Predictions of a model fitted to DFT (not calculations)

We ran ML-r2SCAN+rVV10 with HSE06 band edges on N on Te's site in Zn2TeSe [R3m] (remark: further charges may be stable) and found that its transition level above valence band (0/-1) is 0.0 eV.

We ran ML-DFT-HSE06 on aluminum on the silicon site in Si3N4 [P31c] (remark: further charges may be stable) and found that its transition level above valence band (0/-1) is 0.7 eV.

We ran ML-DD-RSH-CAM on Zn on Ge's site in GeSe2 [P21/c] (remark: further charges may be stable) and found that its transition level above valence band (0/-1) is 1.3 eV.

We ran ML-r2SCAN with HSE06 band edges on a vacant arsenic site in KBeAs [Pnma] (remark: further charges may be stable) and found that its transition level above valence band (0/-1) is 2.3 eV.

When lithium on the strontium site in SrSi2O5 [Pbam] is calculated with ML-DD-RSH-CAM (remark: further charges may be stable), the transition level above valence band (0/-1) is 2.3 eV.

When bromine on the sulfur site in Cu2SiS3 [Cmc21] is calculated with ML-r2SCAN with HSE06 band edges (remark: further charges may be stable), the transition level above valence band (0/-1) is 1.5 eV.

We ran ML-DFT-HSE06 on nitrogen on the oxygen site in Sn(IO3)4 [P-1] (remark: further charges may be stable) and found that its transition level above valence band (0/-1) is 1.8 eV.

When Mg on Ga's site in Ga3O3(PO4) [R3m] is calculated with ML-r2SCAN with HSE06 band edges (remark: further charges may be stable), the transition level above valence band (0/-1) is 1.8 eV.

When niobium on the silicon site in SiS2 [P21/c] is calculated with ML-r2SCAN with HSE06 band edges (remark: further charges may be stable), the transition level above valence band (0/-1) is 3.0 eV.

When nitrogen on the selenium site in BaAg2SnSe4 [I222] is calculated with ML-DFT-HSE06 (remark: further charges may be stable), the transition level above valence band (0/-1) is 0.0 eV.

When a vacant rubidium site in RbTlO [C2/m] is calculated with ML-DFT-HSE06 (remark: further charges may be stable), the transition level above valence band (0/-1) is 0.3 eV.

We ran ML-DFT-HSE06 on niobium on the silver site in Ca3Th2AgP5 [P63/mmc] (remark: further charges may be stable) and found that its transition level above valence band (0/-1) is 0.8 eV.

When bromine on the fluorine site in YbOF [R-3] is calculated with ML-r2SCAN with HSE06 band edges (remark: further charges may be stable), the transition level above valence band (0/-1) is 4.4 eV.

When aluminum on the copper site in Sr3Mg2Cu2As4 [P-3m1] is calculated with ML-DFT-HSE06 (remark: further charges may be stable), the transition level above valence band (0/-1) is 1.0 eV.

When C on S's site in GaS [P63/mmc] is calculated with ML-DFT-HSE06 (remark: further charges may be stable), the transition level above valence band (0/-1) is 0.9 eV.

When carbon on the phosphorus site in HgP2 [P43212] is calculated with ML-r2SCAN with HSE06 band edges (remark: further charges may be stable), the transition level above valence band (0/-1) is 0.3 eV.

When Nb vacancy in RaBi2Nb2O9 [Cmc21] is calculated with ML-DD-RSH-CAM (remark: further charges may be stable), the transition level above valence band (0/-1) is 1.9 eV.

When interstitial N in Li3SrCrN3 [R-3] is calculated with ML-DFT-HSE06 (remark: further charges may be stable), the transition level above valence band (0/-1) is 1.3 eV.

We ran ML-r2SCAN+rVV10 with HSE06 band edges on N on Se's site in RbAgSe4 [P212121] (remark: further charges may be stable) and found that its transition level above valence band (0/-1) is 1.1 eV.

When a copper interstitial defect in CaAs [P-62m] is calculated with ML-DFT-HSE06 (remark: further charges may be stable), the transition level above valence band (0/-1) is 0.4 eV.

We ran ML-DFT-HSE06 on a scandium-on-strontium antisite in Sr3Sc4O9 [R-3m] (remark: further charges may be stable) and found that its transition level above valence band (0/-1) is 4.8 eV.

We ran ML-DD-RSH-CAM on Ga on Ca's site in Ca3Ga2N4 [C2/c] (remark: further charges may be stable) and found that its transition level above valence band (0/-1) is 2.6 eV.

When Be on B's site in CaB4O7 [Pmn21] is calculated with ML-DFT-HSE06 (remark: further charges may be stable), the transition level above valence band (0/-1) is 1.0 eV.

We ran ML-DFT-HSE06 on nickel on the gallium site in AgGa2AsSe2 [I-4m2] (remark: further charges may be stable) and found that its transition level above valence band (0/-1) is 0.1 eV.